compound & symmetry & case & method & E_surf [J/m2] \\
\hline
Sr10As6O25 (11-21) surface & P-6 & - & ML-r2SCAN+rVV10 & 0.98 \\
Zn13C5N2 & I-4m2 & (116) surface & ML-DFT (r2SCAN) & 0.83 \\
Sc2AsS (10-12) surface & P6_3/mmc & - & ML-DFT (PBEsol) & 1.20 \\
K4As3 (010) surface & Cmcm & - & ML-r2SCAN+rVV10 & 0.33 \\
kravtsovite (PdAg2S) & - & (110)-oriented surface & ML-DFT (r2SCAN) & 0.65 \\
PdCu (01-12) surface & R-3m & - & ML-r2SCAN+rVV10 & 2.00 \\
Na2MnGeAt3Br3 (102) surface & P2_1/m & - & ML-r2SCAN+rVV10 & 0.21 \\
BaCa7Nb16O32 (001) surface & Cm & - & ML-DFT (r2SCAN) & 1.08 \\